| Crystal | Functional | Interface dipole potential [eV] |
|---|---|---|
| pyrochlore La2Zr2O7(110) on trigonal SiO2(01-11) | ML-r2SCAN+rVV10 | -2.67 |
| marcasite-type OsSb2(010) on cubic Si(110) | ML-r2SCAN+rVV10 | -0.47 |